Rough figures, taken from calculations and perturbed at random

Task: estimate the approximate HSE result for F on O's site next to Si on Hf's site in HfO2 (Pca21).
Answer: pair binding energy (Fermi level at the host's own trapped hole's level, positive if bound) 0.2 eV

Q: What does approximate HSE give for Al at the Ga position neighboring In at the Ga position (AlGa–InGa) in wurtzite GaN (P63mc, No. 186)?
A: The pair binding energy (Al_Ga[0] + In_Ga[0] → (Al_Ga–In_Ga)[0], positive if bound) is -0.36 eV.

Task: estimate the approximate HSE result for F at the O position neighboring N at the O position (FO–NO) in rhombohedral AlLaO3.
Answer: pair binding energy (n-type limit, EF = Ec, positive if bound) 0.51 eV

Task: estimate the approximate HSE result for C at the N position neighboring Ti at the Si position (CN–TiSi) in beta-Si3N4.
Answer: pair binding energy (C_N[1+] + Ti_Si[0] → (C_N–Ti_Si)[1+], positive if bound) -0.35 eV

Task: estimate the approximate HSE result for N on O's site next to interstitial H in rutile SnO2 (P42/mnm) (remark: N_O–H_i(+5) may not be converged; the host may rearrange around N_O–H_i(+5); N_O(+4) may not be converged; the host may rearrange around N_O(+4)).
Answer: pair binding energy (N_O[4+] + H_i[1+] → (N_O–H_i)[5+], positive if bound) -0.62 eV

Task: estimate the approximate HSE result for Ga on Al's site next to Si on Al's site in alpha-Al2O3 (R-3c).
Answer: pair binding energy (Ga_Al[0] + Si_Al[1-] → (Ga_Al–Si_Al)[1-], positive if bound) 0.06 eV

Task: estimate the approximate HSE result for Si on Y's site next to Zr on Y's site in cubic Y2O3 (Ia-3).
Answer: pair binding energy (Fermi level at the host's own trapped hole's level, positive if bound) -0.1 eV

Task: estimate the approximate HSE result for Al at the Zr position neighboring Cl at the O position (AlZr–ClO) in monoclinic ZrO2 (remark: the host may rearrange around Al_Zr–Cl_O(+4); the host may rearrange around Al_Zr(+1); the host may rearrange around Cl_O(+3)).
Answer: pair binding energy (Al_Zr[1+] + Cl_O[3+] → (Al_Zr–Cl_O)[4+], positive if bound) 1.81 eV